| Compound | Space group | Functional | r2SCAN band gap without spin-orbit coupling [eV] |
|---|---|---|---|
| triclinic C5H6W2O2S | No. 2 | ML-r2SCAN meta-GGA | 1.8 |